Surrogate-model predictions

When an InGaAs2 (001) [zincblende (100)]/Sr2Nb2O7 (010) stack is calculated with surrogate r²SCAN+rVV10, the work of separation is 0.6 J m⁻².
When a ScRh3 (111)/SnO2 (101) stack is calculated with surrogate r²SCAN+rVV10 (remark: this method failed a lab check: work of separation), the work of separation is 2.8 J m⁻².
When Ce(001) on CaWO4(112) (scheelite structure) is calculated with surrogate r²SCAN+rVV10 (remark: this method failed a lab check: a work of adhesion's change between two substrates), the work of separation is 1.5 J m⁻².
When a Ta2C (10-10)/GaBO3 (10-11) stack is calculated with surrogate r²SCAN+rVV10 (remark: this method failed a lab check: work of separation), the work of separation is 2.9 J m⁻².
When ThO2 (110) with an Os (0001) overlayer is calculated with surrogate r²SCAN+rVV10 (remark: this method failed a lab check: a work of adhesion's change between two substrates), the work of separation is 1.1 J m⁻².
When P63/mmc Sr(10-11) on Fm-3m SrCl2(110) is calculated with surrogate r²SCAN+rVV10 (remark: this method failed a lab check: work of separation), the work of separation is 0.4 J m⁻².
We ran surrogate r²SCAN+rVV10 on a Hf3AlN (001)/NbB (010) stack and found that its work of separation is 4.4 J m⁻².
When a HfGe2 (010)/La2Zr2O7 (110) stack is calculated with surrogate r²SCAN+rVV10 (remark: this method failed a lab check: work of separation), the work of separation is 1.6 J m⁻².
When a V3B2 (100)/Tm (10-10) stack is calculated with surrogate r²SCAN+rVV10, the work of separation is 3.6 J m⁻².
We ran surrogate r²SCAN+rVV10 on a NiTe2 (0001)/tetragonal PbTiO3 (100) stack (remark: this method failed a lab check: work of separation) and found that its work of separation is 0.4 J m⁻².
We ran surrogate r²SCAN+rVV10 on a Ni3P (110)/Bi (01-12) stack and found that its work of separation is 1.5 J m⁻².
We ran surrogate r²SCAN+rVV10 on a Ta5B6 (010)/cubic CdS (110) stack (remark: this method failed a lab check: work of separation) and found that its work of separation is 1.7 J m⁻².